Ba2LuInTe5 (space group Cmc21); ML-r2SCAN+rVV10 (remark: without LO-TO splitting); highest zone-center phonon: 196 cm⁻¹
ScZnAsO (space group P4/nmm), V(As) center, in the growth regime where the defect forms most readily; ML-r2SCAN with HSE06 band edges (remark: further charges may be stable); formation energy with Fermi level in mid gap: 1.40 eV
single-layer PtSe₂ on a Ru(10-10) electrode; ML-r2SCAN+rVV10; unrelaxed work of separation: 2.58 J/m²
Hf₈MgAlN₈ (space group C2/m); ML-r2SCAN+rVV10; bulk modulus: 241 GPa
P6₃/mmc Zr₂InN(0001) contact to Fm-3m Rb₂PtCl₆(111), fit 2; ML-r2SCAN+rVV10 with HSE06 band edges (remark: this method failed a lab check); electron barrier: 0.55 eV
W(110)/SrO-terminated SrTiO₃(001) stack; ML-r2SCAN+rVV10 with HSE06 band edges; electron barrier: 0.05 eV
Ca6Sb2NP (space group P21/c); ML-HSE06; estimated band gap: 1.61 eV
C8H11CaO5 (space group Pmmm); ML-HSE06; estimated band gap: 4.95 eV
GaN(0001) covered by ZrZn₂; ML-r²SCAN; interface energy: -0.40 J/m²
ScHf₂ZrC₂N₂ (space group R-3m); ML-r²SCAN; estimated band gap: 0.00 eV
Hg₇Ag₃N₂ (space group Cmmm); ML-r²SCAN; bulk modulus: 57 GPa
C₁₆H₁₇NSi (space group P2₁/m); ML-r2SCAN+rVV10; hole mass: 6.2 m_e
DyOF (space group R-3m), fluorine diffusion via vacancies, ion charge: -1, path: the easiest; ML-r2SCAN on a learned potential's paths; migration barrier: 0.62 eV
Sc3InO6 (space group R-3); ML-HSE06, on the structure from r2SCAN; electronic permittivity: 3.88
Sr₃Sc₂Mn₂PbS₉ (space group P-1); ML-r²SCAN; electron effective mass: 1.68 electron masses
Ba₃Pd₄Al₇ (space group C2/m); ML-r²SCAN; plasma frequency: 3.17 eV